Output of a DFT surrogate (not first-principles results)

tetragonal Ni3Ir intermetallic [#139] was studied in ML-r2SCAN meta-GGA, where its plasma frequency ωp equals 5.20 eV.
Within ML-r2SCAN meta-GGA, orthorhombic ordered Mo3Al0.75Ga0.25 [#47] is found to have a plasma frequency ωp of 4.26 eV.
Within ML-r2SCAN meta-GGA, Ba12Ca3Ga14Cu3Au [P-6m2] is found to have a plasma frequency ωp of 1.78 eV.
Within ML-r2SCAN meta-GGA, Ta6MnAl [Pm-3] is found to have a plasma frequency ωp of 3.03 eV.
Within ML-r2SCAN meta-GGA, tetragonal Sr2V5O9 (strontium vanadium oxide) [#122] is found to have a plasma frequency ωp of 0.86 eV.
HfV2Al4 [I4/mmm] was studied in ML-r2SCAN meta-GGA, where its plasma frequency ωp equals 1.77 eV.
Within ML-r2SCAN meta-GGA, monoclinic MnNb3Zn12Pd32 intermetallic [#12] is found to have a plasma frequency ωp of 2.64 eV.
Within ML-r2SCAN meta-GGA, hexagonal HfNiGa intermetallic [#189] is found to have a plasma frequency ωp of 2.96 eV.
cubic Fe5InS8 (iron indium sulfide) [#216] was studied in ML-r2SCAN, from the Fermi surface, where its direction-averaged plasma frequency equals 1.19 eV.
triclinic B2 C2 Ce1 Ge3 Ta12 [#1] was studied in ML-r2SCAN meta-GGA, where its plasma frequency ωp equals 2.23 eV.
monoclinic As3 Ge1 Th4 [#13] was studied in ML-r2SCAN meta-GGA, where its intraband plasma energy at the r2SCAN level equals 3.98 eV.
rhombohedral As2 C3 V5 [#166] was studied in ML-r2SCAN meta-GGA, where its plasma frequency ωp equals 3.53 eV.
Within ML-r2SCAN meta-GGA, monoclinic La2VN3 (lanthanum vanadium nitride) [#15] is found to have a plasma frequency ωp of 1.36 eV.
LaRh4Ga8 [I4/mmm] was studied in ML-r2SCAN meta-GGA, where its plasma frequency ωp equals 4.10 eV.
SrLaSn2Sb2Pd3Pt [P4/nmm] was studied in ML-r2SCAN meta-GGA, where its plasma frequency ωp equals 4.15 eV.
tetragonal TiCo5Al4 intermetallic [#93] was studied in ML-r2SCAN meta-GGA, where its plasma frequency ωp equals 3.03 eV.
tetragonal Sc5IrPt4 intermetallic [#123] was studied in ML-r2SCAN meta-GGA, where its plasma frequency ωp equals 6.23 eV.
orthorhombic TlIn4S3 (thallium indium sulfide) [#59] was studied in ML-r2SCAN+rVV10, where its plasma frequency ωp equals 2.91 eV.
Within ML-r2SCAN meta-GGA, P2AuZn2 [P4/mbm] is found to have a plasma frequency ωp of 4.23 eV.
rhombohedral Sr8Ir4Au intermetallic [#166] was studied in ML-r2SCAN meta-GGA, where its plasma frequency ωp equals 2.06 eV.
Within ML-r2SCAN meta-GGA, rhombohedral W7Mn intermetallic [#146] is found to have a plasma frequency ωp of 4.28 eV.
orthorhombic Cr5PdIr6 intermetallic [#71] was studied in ML-r2SCAN meta-GGA, where its plasma frequency ωp equals 3.70 eV.
Within ML-r2SCAN meta-GGA, rhombohedral Mg4Al4Zn3Pd3 intermetallic [#166] is found to have a plasma frequency ωp of 5.40 eV.
monoclinic Pd2 S9 Sb6 Se4 [#12] was studied in ML-r2SCAN+rVV10, from the Fermi surface, where its direction-averaged plasma frequency equals 1.20 eV.
Within ML-r2SCAN meta-GGA, monoclinic As5 Sb2 Sc6 Sn3 Te3 [#12] is found to have a plasma frequency ωp of 3.02 eV.
Within ML-r2SCAN meta-GGA, monoclinic As3 Co4 P4 Y4 [#6] is found to have an intraband plasma energy at the r2SCAN level of 2.46 eV.
RbMo3Te3 [P63/m] was studied in ML-r2SCAN+rVV10, where its plasma frequency ωp equals 1.70 eV.
Within ML-r2SCAN meta-GGA, rhombohedral MnSc3S6 (manganese scandium sulfide) [#146] is found to have a plasma frequency ωp of 1.15 eV.
rhombohedral Cr6 Mg1 Ni27 V3 Zn8 [#160] was studied in ML-r2SCAN meta-GGA, where its plasma frequency ωp equals 1.68 eV.
Within ML-r2SCAN meta-GGA, Ho3AlGa8Ag3Au4 [P1] is found to have a plasma frequency ωp of 4.07 eV.
Within ML-r2SCAN meta-GGA, LaRu4P12 [C2/m] is found to have a plasma frequency ωp of 1.61 eV.
Within ML-r2SCAN, from the Fermi surface, tetragonal As2 Cu1 La2 O2 Rh1 [#115] is found to have a direction-averaged plasma frequency of 3.55 eV.